{"compound": "Ag2IF·H2O", "space_group": "P21, No. 4", "method": "ML-r2SCAN+rVV10", "hole mass [mₑ]": 0.92}
{"compound": "PaTl2NaBr6", "space_group": "P-1, No. 2", "method": "ML-r2SCAN+U+rVV10", "hole mass [mₑ]": 15.8}
{"compound": "ScLuO3", "space_group": "Pnma, No. 62", "method": "ML-DFT-r2SCAN", "hole mass [mₑ]": 1.81}
{"compound": "BiTlBr6", "space_group": "C2", "method": "ML-r2SCAN+rVV10", "hole mass [mₑ]": 2.17}
{"compound": "MgPb4Se5", "space_group": "R-3m, No. 166", "method": "ML-r2SCAN+rVV10", "hole mass [mₑ]": 0.226}
{"compound": "C16H15NO", "space_group": "P1, No. 1", "method": "ML-r2SCAN+rVV10, without spin-orbit coupling, averaged at 300 K, over all directions", "direction-averaged hole mass [mₑ]": 9.5}
{"compound": "Mo3Rh2O12", "space_group": "P4bm, No. 100", "method": "ML-r2SCAN+U", "hole mass [mₑ]": 4.7}
{"compound": "Ag2LiSbSeS3", "space_group": "P21/c, No. 14", "method": "ML-r2SCAN+rVV10", "hole mass [mₑ]": 1.15}
{"compound": "NiV2O10P2", "space_group": "P21/c, No. 14", "method": "ML-r2SCAN+U", "hole mass [mₑ]": 18.5}
{"compound": "ordered Cd0.5Zn0.5S", "space_group": "Cm, No. 8", "method": "ML-r2SCAN+rVV10", "hole mass [mₑ]": 0.82}
{"compound": "GeS2", "space_group": "Pnma, No. 62", "method": "ML-r2SCAN+U", "hole mass [mₑ]": 1.27}
{"compound": "CsGeI2F", "space_group": "P-4m2", "method": "ML-r2SCAN+rVV10", "hole mass [mₑ]": 0.187}